LaPuN2I (space group P21/m), at 300 K by ML-r2SCAN meta-GGA → isotopically pure lattice thermal conductivity 3.6 W/(m·K)
amorphous Mn29Al9Te47S15 by ML-r²SCAN+D3 (remark: a learned potential made the glass) → predicted band gap E$_{g}$ excluding band-tail states 1.36 eV
amorphous Hf67Li20P9Cu4 oxide by ML-r²SCAN+rVV10 (remark: a learned potential made the glass) → gravimetric density 7.79 g/cm3
BaGaSnH (space group P3m1), sodium replacing barium by ML-DD-RSH-CAM (remark: further charges may be stable) → E(0/−1) - E$_{VBM}$ 0.00 eV
TaSr$_{6}$Sb (space group Pm-3), (210) face by ML-r2SCAN meta-GGA → E$_{vac}$ − E$_{F}$ 2.62 eV
Li$_{2}$MgCl$_{4}$ (space group Pnma), (100) face by ML-r2SCAN meta-GGA → ionization potential (IP) 7.96 eV
Co$_{7}$Ge$_{3}$ (space group C2/m), (101) face by ML-r2SCAN meta-GGA → specific surface energy 1.57 J/m^2
In$_{0.1875}$Al$_{0.8125}$As$_{0.4375}$Sb$_{0.5625}$–InAsP (P fraction 0.6875) heterointerface, pseudomorphic on InP(001) by ML-HSE06+SOC (remark: this method failed a lab check) → barrier height for holes going from In$_{0.1875}$Al$_{0.8125}$As$_{0.4375}$Sb$_{0.5625}$ to InAs$_{0.3125}$P$_{0.6875}$ 0.45 eV